These calculated values have been blurred a little, so none is exact.

For vacancy-assisted diffusion of substitutional aluminum on scandium sites in scandia (Ia-3, #206, bixbyite, 3- charge state), approximate r²SCAN gives the 3D migration barrier as about 2.05 eV.
The band offset CBM(NaSbO3) − CBM(NaTaO3) that approximate dielectric-dependent hybrid with spin–orbit coupling assigns to the NaTaO3/NaSbO3 interface on a (001) NaSbO3 substrate (remark: this method failed a lab check: barrier for electrons) is -1.2 eV.
The predicted binding energy (neutral pair from neutral constituents, positive if bound) for Si on Ga's site next to Te on As's site in CuAu-I ordered InGaAs2 (P-4m2, an ordered alloy), using approximate HSE, is -0.16 eV.
For the band offset VBM(Si0.75Ge0.25) − VBM(Si) for the Si0.75Ge0.25/Si(001) heterointerface (remark: the alloy is an ordered stand-in), the approximate HSE value is about 0.4 eV.
In the case of substitutional Bi on the Si site at the GaP/Si(001) interface (at a coverage of 1.69 × 10¹⁴ atoms cm⁻²), the interfacial segregation energy (Si bulk reference) from approximate r²SCAN is about 0.03 eV.
We report the approximate r²SCAN trap level E_t − E_v (1−/2−) for Mg_Si–Si_N in beta-silicon nitride as about 3.3 eV.
In this work, the metastable trap depth E_c − E_t (1+/0) for H_i–O_i in m-zirconium dioxide at the approximate HSE level is about 2.40 eV.
The predicted GB segregation free energy for F in an hcp Co matrix (T = 550 K), using approximate r²SCAN, is -0.81 eV.
For reference, the approximate HSE trap level E_t − E_v (2+/0) for Cl_Te–H_i in zinc telluride is 0.26 eV.
